calcium ethanedioate (CaC2O4) [#53], H_{i} center by ML-hybrid DFT (HSE06) (remark: further charges may be stable) → transition level ε(0/-) measured down from the CBM 0.97 eV
Tb3Si2O6Br5 [#12] by ML-DFT (r2SCAN) → stiffness matrix element C66 18.8 GPa
dibarium stannate (Ba2SnO4) [#139], H_{i} center, in the growth that favours it most by ML-r2SCAN with HSE06 band edges (remark: further charges may be stable) → defect formation energy ΔHD,q (q = +1, EF = EV) -1.58 eV
CoMn2 [#189] by ML-DFT (r2SCAN) → magnetization M 1.481 μB per atom
BaIn2Ir7Cu2 [#166] by ML-DFT (r2SCAN) → imaginary part of the interband dielectric function at 1 eV 49.3
CdTe (110) (F-43m)/BaZrO3 (100) (Pm-3m) heterojunction by ML-r2SCAN+rVV10 with HSE06 band edges → electron barrier from BaZrO3 into CdTe -1.38 eV
AuMn3 [#221] by ML-DFT (r2SCAN) → vibrational Helmholtz energy A_vib at 200 K 3.2 meV/atom
Cu2ZrIn [#123] by ML-DFT (r2SCAN) → Pugh's ductility index (B/G) 2.26
CoSi2 (111) (Fm-3m) on a ZnAl2Se4 (100) (I-4) substrate by ML-r2SCAN+rVV10 → shortest nearest-neighbour distance across the interface 2.30 Å
Mn4SeSO8 [#41] by ML-DFT (r2SCAN) → SOC-corrected formation energy -1.69 eV/atom
MnPtO4 [Cmmm] by ML-r2SCAN+U → imaginary part of the dielectric function at 633 nm 3.4
PaO(BO3) [#2], (010) surface plane by ML-r2SCAN+rVV10 → mean in-plane tensile surface stress 0.62 N/m